Values estimated by a neural network for real and hypothetical materials (not calculations)

ML-HSE06 run on YCr2CP2 in P6mm, hexagonal finished: estimated band gap = 0.00 eV
ML-HSE06 run on Bi2HgCdTe5 in P63mc finished: estimated band gap = 0.84 eV